Within ML-HSE06, the (102) surface of Ti3Pt4Ge2Sn2 in I-42m (from the bulk band edges) is found to have an E_vac − E_VBM of 4.86 eV.
Within ML-HSE06, VSr2BiO6(010) in Cmcm (from the bulk band edges) is found to have an E_vac − E_VBM of 6.18 eV.